Machine-learning estimates, not calculations

{"formula": "corundum Al2O3", "case": "Sn_i diffusion, +2 charge state", "xc": "estimated r2SCAN", "migration barrier [eV]": 2.6}
{"formula": "zircon-type O4SiZr", "case": "La_i diffusion, +3 charge state", "xc": "ML-estimated HSE06", "migration barrier [eV]": 1.62}
{"formula": "WSe2", "sg": "P63/mmc", "case": "Hf migration by the interstitial mechanism, bulk 2H, charge 0", "xc": "estimated r2SCAN", "migration barrier [eV]": 1.76}
{"formula": "bixbyite O3Y2", "case": "Hf_i diffusion, +4 charge state", "xc": "ML-estimated r2SCAN", "migration barrier [eV]": 2.05}
{"formula": "anatase O2Ti", "case": "As_i diffusion, +3 charge state", "xc": "ML-predicted r2SCAN", "migration barrier [eV]": 1.52}
{"formula": "ZnTe", "sg": "F-43m", "case": "Ge migration by the vacancy mechanism, zinc-blende, on Zn's site, paired with a vacancy of Zn, charge 0", "xc": "ML-predicted r2SCAN", "migration barrier [eV]": 1.66}
{"formula": "GaN", "sg": "P63mc", "case": "Se migration by the vacancy mechanism, wurtzite, on N's site, paired with a vacancy of N, charge +2", "xc": "ML-HSE06", "migration barrier [eV]": 4.41}
{"formula": "α-quartz GeO2", "case": "Co_i diffusion, neutral", "xc": "estimated r2SCAN", "migration barrier [eV]": 0.35}